# ML estimates (not simulated directly)

With ML-DFT (r2SCAN), we obtain for orthorhombic EuPrW2O9 (Pnma) a m_h of 7 m0. Calculations on the (1-12) surface of Sb(N3)3 (P-1) with ML-r2SCAN+rVV10 yield an ionization potential of 7.0 eV.